crystal, symmetry, functional, lattice vibrational free energy at 298 K [meV per atom]
tetragonal Y2MnO8As, No. 119, ML-r²SCAN+U, 46